Machine-learning estimates, not calculations

Q: What does estimated r²SCAN+rVV10 give for protactinium (110) grown on cobalt disilicide (111)?
A: The interfacial work of separation is 3.9 J m⁻².

Task: estimate the estimated r²SCAN+rVV10 result for Fm-3m YN(100) on I-4 Cu2ZnSnS4(001).
Answer: interfacial work of separation 1.3 J m⁻²

Task: estimate the estimated r²SCAN+rVV10 result for niobium monoxide (100) grown on LaPb3 (100).
Answer: interfacial work of separation 2.1 J m⁻²

Task: estimate the estimated r²SCAN+rVV10 result for scandium oxysulfide (0001) grown on barium iodide (001).
Answer: interfacial work of separation 0.3 J m⁻²

Q: What does estimated r²SCAN+rVV10 give for Al3Sc (111) bonded to Al-terminated Ti2AlN (0001) (211 MAX structure) (remark: this method has passed no lab check, and failed one on pairs that react)?
A: The interfacial work of separation is 2.4 J m⁻².

Q: What does estimated r²SCAN+rVV10 give for Fm-3m Cu(111) on F-43m BN(100) (remark: this method failed a lab check: work of separation)?
A: The interfacial work of separation is 2 J m⁻².

Task: estimate the estimated r²SCAN+rVV10 result for PdHg (111) grown on strontium orthotitanate (001) (remark: this method failed a lab check: work of separation).
Answer: interfacial work of separation 1 J m⁻²

Q: What does estimated r²SCAN+rVV10 give for GST (0001) grown on germanium monosulfide (100)?
A: The interfacial work of separation is 0.3 J m⁻².

Task: estimate the estimated r²SCAN+rVV10 result for tin (100) bonded to gallium nitride (11−20) (wurtzite structure) (remark: this method failed its lab check).
Answer: interfacial work of separation 1.1 J m⁻²

Task: estimate the estimated r²SCAN+rVV10 result for Im-3m Fe(110) on Im-3m Li(110).
Answer: interfacial work of separation 2.1 J m⁻²

Task: estimate the estimated r²SCAN+rVV10 result for niobium-germanium (111) grown on cadmium fluoride (111) (remark: this method failed a lab check: work of separation).
Answer: interfacial work of separation 1.6 J m⁻²

Q: What does estimated r²SCAN+rVV10 give for Pm-3m Pd3Sn(111) on I4/mmm Pa(110)?
A: The interfacial work of separation is 3.7 J m⁻².

Task: estimate the estimated r²SCAN+rVV10 result for tantalum phosphide (001) grown on ZrIr3 (111).
Answer: interfacial work of separation 5.5 J m⁻²

Task: estimate the estimated r²SCAN+rVV10 result for Pm-3m YZn(110) on R32 Ni3S2(10-11).
Answer: interfacial work of separation 2.5 J m⁻²

Q: What does estimated r²SCAN+rVV10 give for strontium hafnate (101) grown on dysprosium oxytelluride (103)?
A: The interfacial work of separation is 1.4 J m⁻².

Task: estimate the estimated r²SCAN+rVV10 result for F-43m BAs(110) on Pnma Ca3SiO(100).
Answer: interfacial work of separation 1.1 J m⁻²

Task: estimate the estimated r²SCAN+rVV10 result for Pd2B (101) grown on calcium zirconate (100) (remark: this method failed a lab check: work of separation).
Answer: interfacial work of separation 1.3 J m⁻²

Task: estimate the estimated r²SCAN+rVV10 result for vanadium diboride (10-11) grown on scandium monotelluride (10-11).
Answer: interfacial work of separation 2.5 J m⁻²

Q: What does estimated r²SCAN+rVV10 give for Os(0001) on RhSi(001) (FeSi structure) (remark: this method has passed no lab check, and failed one on pairs that react)?
A: The interfacial work of separation is 4.1 J m⁻².

Task: estimate the estimated r²SCAN+rVV10 result for P4/mmm TiAl(110) on P-3m1 MgAl2C2(0001) (remark: this method failed a lab check: work of separation).
Answer: interfacial work of separation 2 J m⁻²

Task: estimate the estimated r²SCAN+rVV10 result for silver subfluoride (10-10) grown on titanium diantimonide (101).
Answer: interfacial work of separation 1.7 J m⁻²

Task: estimate the estimated r²SCAN+rVV10 result for Fddd TiGe2(001) on P63/mmc LaSeF(0001) (remark: this method failed a lab check: work of separation).
Answer: interfacial work of separation 1.1 J m⁻²

Task: estimate the estimated r²SCAN+rVV10 result for I4/mcm Cr5B3(101) on Pm-3m HoHg(100).
Answer: interfacial work of separation 3.9 J m⁻²

Q: What does estimated r²SCAN+rVV10 give for Co2AlSi2 (0001) grown on Ru2Si (010)?
A: The interfacial work of separation is 3.8 J m⁻².

Q: What does estimated r²SCAN+rVV10 give for indium (101) bonded to TiAl-terminated Ti3AlC (001) (antiperovskite structure) (remark: this method has passed no lab check, and failed one on pairs that react)?
A: The interfacial work of separation is 2 J m⁻².

Task: estimate the estimated r²SCAN+rVV10 result for iron (100) grown on magnesium telluride (10-10) (remark: this method failed a lab check: work of separation).
Answer: interfacial work of separation 1.2 J m⁻²

Task: estimate the estimated r²SCAN+rVV10 result for ruthenium (0001) bonded to lithium phosphate (110) (lithiophosphate structure) (remark: this method failed a lab check: a work of adhesion's change between two substrates).
Answer: interfacial work of separation 0.8 J m⁻²

Task: estimate the estimated r²SCAN+rVV10 result for I-42d CaGeN2(001) on C2221 Y3TaO7(010).
Answer: interfacial work of separation 2 J m⁻²

Q: What does estimated r²SCAN+rVV10 give for niobium carbide (100) grown on gallium (111)?
A: The interfacial work of separation is 1.5 J m⁻².

Task: estimate the estimated r²SCAN+rVV10 result for rhodium (100) grown on zirconium carbide (100).
Answer: interfacial work of separation 3.6 J m⁻²